Estimates for ideal, clean interfaces

Formula  Method  Work of separation [J/m2]
cubic TiIr₃(110) deposited on cubic SrPd₂(111)  ML-estimated r²SCAN+rVV10  2.68